Values estimated by a neural network for possibly hypothetical materials

Calculations on triclinic Ca₂Mg₂CdHgTe₆ in P1̄ with ML-r2SCAN yield a CBM effective mass of 0.33 m_0.

Calculations on Pd7Cu4Mg in P-3m1 with ML-r2SCAN yield a plasma frequency of 5.17 eV.

With ML-r2SCAN+rVV10 with HSE06 band edges, we obtain for a Re (101̄0) contact to 1L-PdSe₂ (remark: this method failed a lab check) a Φ_Bn of 1.26 eV.

With ML-HSE06, we obtain for Ca2Mg2SeSO2 in Cc a clamped-ion dielectric permittivity ε(∞) of 3.99.

With ML-r2SCAN with HSE06's shift, we obtain for a-(TiO₂)₀.₇₃₄(Sc₂O₃)₀.₂₆₆ (remark: a learned potential made the glass; this method failed a lab check) a predicted Tauc bandgap E_g of 4.23 eV.

With ML-r2SCAN with HSE06 band edges, we obtain for Lu₅Si₃ on a Ge (110) substrate (remark: this method failed a lab check) a Φ_Bn of 0.47 eV.

With ML-HSE06, we obtain for trigonal Pr₂O₂Se(011̄1) surface in P3̄m1 (from the bulk band edges) (remark: 4f levels left out) a VBM depth below vacuum of 5.40 eV.

Calculations on a dilute Nb solute in cubic Sn in Fd3̄m with ML-r2SCAN yield a solution energy relative to the elemental solute of 2.75 eV.